# ML estimates for materials that may not exist (not simulated directly)

According to ML-r2SCAN+D4, GaAlSi2Se2 (P-3m1, trigonal) (temperature: 300) has an isotope-pure κph at room temperature, averaged over directions (BTE, r2SCAN) of 23.6 W/m-K.

According to ML-r2SCAN+rVV10, MgCdPo2 (R3m, rhombohedral) has an isotope-pure κph at room temperature, averaged over directions (BTE, r2SCAN) of 2.93 W/m-K.

At the ML-DFT (r2SCAN) level, CaGeSe3 (P63/mmc) (at 300 K) shows a kL (no isotope scattering) of 2.43 W/m-K.

According to ML-DFT (r2SCAN), MgIn2TiO6 (R3, rhombohedral) (at a temperature of 300 K) has a kL (no isotope scattering) of 8.2 W/m-K.